# Machine-learning estimates for materials that may not exist (not first-principles results)

When CuC₄N₂Br₄Cl₂ (No. 12) (T = 300 K) is calculated with ML-r²SCAN+rVV10, the isotopically pure lattice thermal conductivity is 1.04 W/m-K.
When Sr₁₆TiN₂O₂₃ (No. 164) is calculated with ML-r²SCAN+rVV10, the directionally averaged lattice thermal conductivity κl at 300 K for a monoisotopic composition (Peierls–Boltzmann equation, r2SCAN) is 2.05 W/m-K.
We ran ML-r²SCAN+rVV10 on ordered Rb₁.₅Li₀.₅PuS₃ (No. 12) and found that its directionally averaged lattice thermal conductivity κl at 300 K for a monoisotopic composition (Peierls–Boltzmann equation, r2SCAN) is 1.48 W/m-K.
We ran ML-r²SCAN+rVV10 on the zinc indium tin antimonide ZnIn₂SnSb₄ (No. 121) and found that its directionally averaged lattice thermal conductivity κl at 300 K for a monoisotopic composition (Peierls–Boltzmann equation, r2SCAN) is 10.9 W/m-K.
When Li₂C₂O₅ (No. 37) is calculated with ML-DFT-r2SCAN, the directionally averaged lattice thermal conductivity κl at 300 K for a monoisotopic composition (Peierls–Boltzmann equation, r2SCAN) is 3.5 W/m-K.
We ran ML-DFT-r2SCAN on the calcium zinc fluoride Ca₇Zn₃F₂₀ (No. 31) (temperature: 300) and found that its directionally averaged lattice thermal conductivity κl at 300 K for a monoisotopic composition (Peierls–Boltzmann equation, r2SCAN) is 1.67 W/m-K.
We ran ML-DFT-r2SCAN on Cs₂Tl₂(SeN₃)(TeN₃)I₄ (No. 6) (temperature: 300) and found that its directionally averaged lattice thermal conductivity κl at 300 K for a monoisotopic composition (Peierls–Boltzmann equation, r2SCAN) is 0.33 W/m-K.
We ran ML-DFT-r2SCAN on the yttrium indium aluminum phosphide YIn₇Al₂₄P₃₂ (No. 215) (temperature: 300) and found that its directionally averaged lattice thermal conductivity κl at 300 K for a monoisotopic composition (Peierls–Boltzmann equation, r2SCAN) is 23.1 W/m-K.
We ran ML-r²SCAN+rVV10 on the rubidium lanthanum zinc sulfide RbLaZnS₃ (No. 63) and found that its directionally averaged lattice thermal conductivity κl at 300 K for a monoisotopic composition (Peierls–Boltzmann equation, r2SCAN) is 1.38 W/m-K.
We ran ML-DFT-r2SCAN on the neodymium nickel antimonide NdNiSb (No. 216) and found that its directionally averaged lattice thermal conductivity κl at 300 K for a monoisotopic composition (Peierls–Boltzmann equation, r2SCAN) is 4.7 W/m-K.
We ran ML-DFT-r2SCAN on CdInPSe (No. 31) and found that its directionally averaged lattice thermal conductivity κl at 300 K for a monoisotopic composition (Peierls–Boltzmann equation, r2SCAN) is 8.7 W/m-K.
When CsYSiS₄ (No. 19) (T = 300 K) is calculated with ML-DFT-r2SCAN, the isotopically pure lattice thermal conductivity is 0.96 W/m-K.
We ran ML-DFT-r2SCAN on Ni₅Si₂O₈F₂ (No. 1) (T = 300 K) and found that its isotopically pure lattice thermal conductivity is 9.1 W/m-K.
When YHoLu6C6 (P-1) is calculated with ML-r²SCAN+rVV10, the directionally averaged lattice thermal conductivity κl at 300 K for a monoisotopic composition (Peierls–Boltzmann equation, r2SCAN) is 4.4 W/m-K.
When the cobalt palladium fluoride Co₂PdF₆ (No. 136) (T = 300 K) is calculated with ML-r²SCAN+U, the isotopically pure lattice thermal conductivity is 7.6 W/m-K.
When UO₂Cl₂·H₂O (No. 11) (temperature: 300) is calculated with ML-DFT-r2SCAN, the directionally averaged lattice thermal conductivity κl at 300 K for a monoisotopic composition (Peierls–Boltzmann equation, r2SCAN) is 1.22 W/m-K.
We ran ML-DFT-r2SCAN on B₃GaP₄ (No. 121) (temperature: 300) and found that its directionally averaged lattice thermal conductivity κl at 300 K for a monoisotopic composition (Peierls–Boltzmann equation, r2SCAN) is 115 W/m-K.
When ordered RbSn₀.₅Ge₀.₅ (No. 120) (temperature: 300) is calculated with ML-DFT-r2SCAN, the directionally averaged lattice thermal conductivity κl at 300 K for a monoisotopic composition (Peierls–Boltzmann equation, r2SCAN) is 0.295 W/m-K.
When Ag₃AsS₄ (No. 121) (T = 300 K) is calculated with ML-DFT-r2SCAN, the isotopically pure lattice thermal conductivity is 0.34 W/m-K.
We ran ML-DFT-r2SCAN on the actinium molybdenum nitride AcMoN₃ (No. 67) (T = 300 K) and found that its isotopically pure lattice thermal conductivity is 5.2 W/m-K.
When the strontium gallium nitride Sr₃Ga₃N₅ (No. 15) is calculated with ML-DFT-r2SCAN, the directionally averaged lattice thermal conductivity κl at 300 K for a monoisotopic composition (Peierls–Boltzmann equation, r2SCAN) is 2.46 W/m-K.
We ran ML-DFT-r2SCAN on the calcium erbium telluride CaEr₂Te₄ (No. 148) (temperature: 300) and found that its directionally averaged lattice thermal conductivity κl at 300 K for a monoisotopic composition (Peierls–Boltzmann equation, r2SCAN) is 2.22 W/m-K.
We ran ML-DFT-r2SCAN on SrSmSnSbS₆ (No. 2) (T = 300 K) and found that its isotopically pure lattice thermal conductivity is 1.11 W/m-K.
We ran ML-DFT-r2SCAN on the barium magnesium gallium nitride BaMg₂Ga₂N₄ (No. 8) (T = 300 K) and found that its isotopically pure lattice thermal conductivity is 9.5 W/m-K.
When Cu3Ta2O8 (P-1) (at 300 K) is calculated with ML-DFT-r2SCAN, the isotopically pure lattice thermal conductivity is 6.5 W/m-K.
When Mg2OsO4 (Fd-3m) (temperature: 300) is calculated with ML-DFT-r2SCAN, the directionally averaged lattice thermal conductivity κl at 300 K for a monoisotopic composition (Peierls–Boltzmann equation, r2SCAN) is 10.6 W/m-K.
When Li₂CdSiTe₄ (No. 121) (temperature: 300) is calculated with ML-r²SCAN+rVV10, the directionally averaged lattice thermal conductivity κl at 300 K for a monoisotopic composition (Peierls–Boltzmann equation, r2SCAN) is 3.6 W/m-K.
We ran ML-r²SCAN+U on the yttrium aluminum chromium oxide Y₃Al₃Cr₂O₁₂ (No. 230) (T = 300 K) and found that its isotopically pure lattice thermal conductivity is 9.7 W/m-K.
When the lithium chromium molybdenum oxide LiCrMo₂O₈ (No. 2) (T = 300 K) is calculated with ML-r²SCAN+U, the isotopically pure lattice thermal conductivity is 1.84 W/m-K.
We ran ML-DFT-r2SCAN on the titanium aluminum carbide TiAl₄C₄ (No. 6) (temperature: 300) and found that its directionally averaged lattice thermal conductivity κl at 300 K for a monoisotopic composition (Peierls–Boltzmann equation, r2SCAN) is 20.8 W/m-K.
When ZnAl₂Te₃S (No. 1) (T = 300 K) is calculated with ML-r²SCAN+rVV10, the isotopically pure lattice thermal conductivity is 7.3 W/m-K.
When the cesium calcium manganese fluoride Cs₂CaMnF₆ (No. 82) (T = 300 K) is calculated with ML-r²SCAN+U, the isotopically pure lattice thermal conductivity is 1.02 W/m-K.